{"compound": "Tl2GeBr4", "space_group": "C2/m", "method": "ML-r2SCAN+rVV10", "effective mass of holes [m₀]": 0.5}
{"compound": "P-4m2 AlGaAs2(100) [zincblende (110)]/Fd-3m C(110) junction", "method": "ML-r2SCAN+rVV10 with HSE06 band edges", "valence band discontinuity ΔEv (positive if higher in AlGaAs2) [eV]": 0.0}
{"compound": "bilayer Zr3Cl2", "method": "ML-r2SCAN+rVV10", "remark": "this method failed a lab check", "W_sep [J/m^2]": 0.32}
{"compound": "a-(Ta2O5)0.615(Al2O3)0.22(MgO)0.165", "method": "ML-r2SCAN", "remark": "a learned potential made the glass", "estimated energy gap including band tails [eV]": 3.7}
{"compound": "orthorhombic NH4BF4(102) slab", "method": "ML-r2SCAN+rVV10", "E_surf [J/m^2]": 0.3}
{"compound": "Ac2O2(O2)", "space_group": "C2/m", "system": "(11-1) slab", "method": "ML-r2SCAN", "E_vac − E_VBM [eV]": 4.8}
{"compound": "amorphous Zr94P6 oxide", "method": "ML-r2SCAN+rVV10", "remark": "a learned potential made the glass", "Young modulus [GPa]": 133}
{"compound": "SrIn3O8", "space_group": "Pnma", "method": "ML-r2SCAN+U", "remark": "without LO-TO splitting", "highest optical phonon frequency at Γ [cm⁻¹]": 937}
{"compound": "a-La0.36Si0.33Y0.26Ti0.05O1.167N0.349", "method": "an ML model of a learned potential", "mass density ρm [g/cm³]": 4.9}
{"compound": "Sr2Na2ThS5(100) slab", "space_group": "C2/m", "system": "from the bulk band edges", "method": "ML-HSE06", "E_vac − E_VBM [eV]": 5.5}
{"compound": "W", "space_group": "Pm-3n", "system": "dilute Te solute", "method": "ML-r2SCAN", "enthalpy of dissolution of the solute from its elemental form [eV]": 3.0}
{"compound": "Ba2UVS6", "space_group": "Fm-3m", "method": "ML-HSE06", "estimated Eg [eV]": 0.9}
{"compound": "ZnSi64", "space_group": "P-43m", "system": "Si vacancy", "method": "an ML model of the study of a defect (r2SCAN, against HSE06's band edges)", "remark": "further charges may be stable", "defect formation energy at mid-gap under the most favorable growth conditions [eV]": 3.2}
{"compound": "P42/mnm ZnF2(101) on R-3m Sr2NBr(10-14)", "method": "ML-r2SCAN+rVV10", "remark": "this method failed a lab check", "ideal work of separation [J/m^2]": 1.1}
{"compound": "amorphous As43Se40Sb17", "method": "ML-r2SCAN+rVV10", "remark": "a learned potential made the glass", "E_form [eV atom⁻¹]": 0.0}
{"compound": "PbSn on amorphous Al2O3", "method": "ML-r2SCAN", "remark": "a learned potential made the glass; this method failed a lab check", "effective workfunction Φ_eff [eV]": 4.2}
{"compound": "a-Ga36Ge2Te14Se48", "method": "ML-r2SCAN+rVV10", "remark": "a learned potential made the glass", "Young modulus [GPa]": 33}
{"compound": "Cu2MgSiSe2S2", "space_group": "Fmm2", "system": "Mn on Mg's site", "method": "ML-HSE06", "remark": "further charges may be stable", "(+1/0) thermodynamic transition level above the valence band edge [eV]": 0.0}
{"compound": "bilayer LuBiSe3", "method": "ML-r2SCAN+rVV10", "remark": "this method failed a lab check", "W_sep [J/m^2]": 0.28}
{"compound": "La3Ta2Tl9O16", "space_group": "P3m1", "method": "ML-HSE06", "estimated Eg [eV]": 1.8}
{"compound": "Cd0.75Mg0.25S0.4375Se0.5625/GaAs1−xSbx (x = 0.9375) interface on Ge(110)", "method": "ML-HSE06 + spin-orbit coupling", "remark": "this method failed a lab check", "conduction band discontinuity ΔEc (positive if higher in GaAs0.0625Sb0.9375) [eV]": 0.3}
{"compound": "MgAs2O6(0001) slab", "space_group": "P-31m", "method": "ML-r2SCAN", "energy of fluorine adsorption with the regularized-restored SCAN (r²SCAN) functional [eV]": 1.6}
{"compound": "Fm-3m Ca(110) on Cmcm BaPdS2(110)", "method": "ML-r2SCAN+rVV10", "remark": "this method failed a lab check", "ideal work of separation [J/m^2]": 2.3}
{"compound": "Al0.0625Ga0.9375N/In0.25Al0.125Ga0.625N on GaN(10−10)", "method": "ML-HSE06 + spin-orbit coupling", "remark": "this method failed a lab check", "valence band discontinuity ΔEv (positive if higher in Al0.0625Ga0.9375N) [eV]": -0.2}